Within ML-r²SCAN+rVV10 with HSE06 band edges, Cl in an interstitial position (Cl_i) in orthorhombic Cd4 Se3 Te1 (Pmm2) (in the growth that favours it most) (remark: further charges may be stable) is found to have an E_form (E_F at midgap) of 1.76 eV. the a-HfO2–Sn3Cr interface was studied in ML-r2SCAN (remark: a learned potential made the glass), where its unrelaxed interfacial separation energy per unit area equals 0.57 J/m2. Within ML-r2SCAN, a (111)-oriented surface of orthorhombic Hf2 Rh5 Ta1 (Pbam) is found to have a surface energy of 2.41 J/m2. PdGa5 on top of Ga2AsSb(001) was studied in ML-r²SCAN with HSE06 band edges (remark: this method failed a lab check), where its φ_Bn equals 0.21 eV. A (01-11)-oriented surface of rhombohedral As2 Ba3 O8 (R-3m) (from the bulk band edges) was studied in ML-HSE06, where its valence band maximum below the vacuum level equals 7.16 eV. Within ML-r²SCAN with hybrid band edges, the WSe2 monolayer/a-Si0.9Ta0.1O1.76N0.2 interface (remark: a learned potential made the glass; this method failed a lab check) is found to have a conduction band offset of Si0.9Ta0.1O1.76N0.2 with respect to WSe2 of 1.65 eV. Within an ML model of a dielectric-dependent hybrid + spin-orbit coupling, β-Al0.75In0.5Ga0.75O3/β-AlIn0.25Ga0.75O3 on β-Al1.25In0.25Ga0.5O3(001) (remark: this method failed a lab check) is found to have a valence band offset of β-Al0.75In0.5Ga0.75O3 with respect to β-AlIn0.25Ga0.75O3 of 0.28 eV. Cu24Al7Sb (Imm2) was studied in ML-r2SCAN, where its bulk modulus B equals 146 GPa.